Neural-network predictions for possibly hypothetical materials (not first-principles results)

Compound & Symmetry & Functional & Remark & Result \\
\hline
film of NbC(100) on LaAsTe(101) & - & ML-r²SCAN+rVV10 & this method failed a lab check & work of separation 0.79 J/m² \\
ordered BeSn0.5Ge0.5Sb2 & No. 82 & ML-r²SCAN & - & mean lattice thermal conductivity with one isotope of each element at 300 K by the Boltzmann equation in r2SCAN 24.3 W/(m K) \\
amorphous Ga47Ge31Ni22 oxide & - & ML-r²SCAN+rVV10 & a learned potential made the glass & density 4.93 g/cm³ \\
CaAg(111)/hexagonal CdSe(10-10) interface, fit 3 & - & ML-r²SCAN+rVV10 with HSE06 band edges & this method failed a lab check & electron barrier -0.20 eV \\
GeS monolayer on a Sb(0001) electrode & - & ML-r²SCAN+rVV10 & - & unrelaxed work of separation 0.32 J/m² \\
HfMo2 on Ga2AsSb(110) & - & ML-r²SCAN with HSE06 band edges & this method failed a lab check & electron barrier 0.05 eV \\
a-Ti0.8Er0.2O1.9 on a 4H-SiC substrate & - & ML-r²SCAN with hybrid band edges & a learned potential made the glass; this method failed a lab check; 4f levels left out & electron barrier -0.39 eV \\
Bi2BaO4 & No. 80 & ML-r²SCAN & - & static dielectric constant 19.5 \\